Estimates from a network trained on simulations (not calculations):

With ML-r2SCAN, we obtain for Ca6AgAl (I4/mmm) an absorption cross section per unit volume of a small sphere in water from 700 to 1350 nm of 4.94 μm²/μm³.
Calculations on LaMgAl4 (P6/mmm) with ML-r2SCAN yield an absorption cross section per unit volume of a small sphere in water from 700 to 1350 nm of 3.52 μm²/μm³.
Calculations on BiSrFe2O6 (P-3m1) with ML-r²SCAN+U yield an absorption cross section per unit volume of a small sphere in water from 700 to 1350 nm of 5.77 μm²/μm³.
With ML-r2SCAN, we obtain for cubic ZnAlFe₂ (Pm3̄m) an absorption cross section per unit volume of a small sphere in water from 700 to 1350 nm of 5.69 μm²/μm³.
With ML-r²SCAN+rVV10, we obtain for orthorhombic CdInAu₂Te₄ (Fmm2) an absorption cross section per unit volume of a small sphere in water from 700 to 1350 nm of 7.57 μm²/μm³.
Calculations on monoclinic Sc₃Ba₇ (C2/m) with ML-r2SCAN yield an absorption cross section per unit volume of a small sphere in water from 700 to 1350 nm of 7.56 μm²/μm³.
With ML-r2SCAN, we obtain for DyZn2 (Imma) an absorption cross section per unit volume of a small sphere in water from 700 to 1350 nm of 5.38 μm²/μm³.
Calculations on tetragonal Ag₂CoTa (P4mm) with ML-r2SCAN yield an absorption cross section per unit volume of a small sphere in water from 700 to 1350 nm of 4.40 μm²/μm³.
Calculations on monoclinic Sr₅Si₄ (C2/m) with ML-r2SCAN yield an absorption cross section per unit volume of a small sphere in water from 700 to 1350 nm of 4.62 μm²/μm³.
Calculations on orthorhombic Al₅Cu (Cmmm) with ML-r2SCAN yield an absorption cross section per unit volume of a small sphere in water from 700 to 1350 nm of 1.28 μm²/μm³.
Calculations on MgPt4Au8 (R-3m) with ML-r2SCAN yield an absorption cross section per unit volume of a small sphere in water from 700 to 1350 nm of 4.74 μm²/μm³.
Calculations on tetragonal Ru₂EuAs₂ (I4/mmm) with ML-r2SCAN yield an absorption cross section per unit volume of a small sphere in water from 700 to 1350 nm of 6.90 μm²/μm³.
Calculations on cubic LiBa₆O₈ (Fm3̄m) with ML-r2SCAN yield an absorption cross section per unit volume of a small sphere in water from 700 to 1350 nm of 9.3 μm²/μm³.
Calculations on cubic ZrRuGeSn (F4̄3m) with ML-r2SCAN yield an absorption cross section per unit volume of a small sphere in water from 700 to 1350 nm of 5.07 μm²/μm³.
With ML-r2SCAN, we obtain for MgRh4Pt2Al (P4/mmm) an absorption cross section per unit volume of a small sphere in water from 700 to 1350 nm of 2.94 μm²/μm³.
With ML-r2SCAN, we obtain for tetragonal AuInFe₆ (P4/mmm) an absorption cross section per unit volume of a small sphere in water from 700 to 1350 nm of 4.81 μm²/μm³.